Surrogate-model predictions

| Compound | Method | Remark | Work per unit area to separate the interface into two free surfaces [J/m²] |
|---|---|---|---|
| P-3m1 Mg3Sb2(0001) on Fm-3m NaCl(100) | ML-predicted r2SCAN+rVV10 | - | 0.47 |
| Cmcm TaB(010) on P41212 TeO2(110) | ML-predicted r2SCAN+rVV10 | this method failed a lab check: work of separation | 3.72 |
| scandium monoselenide (100) grown on iron rhodium (110) | ML-predicted r2SCAN+rVV10 | - | 1.77 |
| ThCu2P2(10-11) grown on calcium peroxide (001) | ML-predicted r2SCAN+rVV10 | - | 1.91 |